Formula & Symmetry & Functional & Result \\
\hline
intermetallic MgCr2Al4 & I4/mmm, tetragonal & ML-r2SCAN meta-GGA & crystallographic density D_x 3.4 g/cc \\
intermetallic MgTiPtAg & F-43m, cubic & ML-r2SCAN meta-GGA & imaginary dielectric function ε_2 (interband only) at 3 eV 11 \\
Hg2SnSe3F2 & Pnma & ML-r2SCAN meta-GGA & refr. index 2.5 \\
Mo2CoC & P63/mmc & ML-r2SCAN meta-GGA & −ε′/ε″ (633 nm) 0.0 \\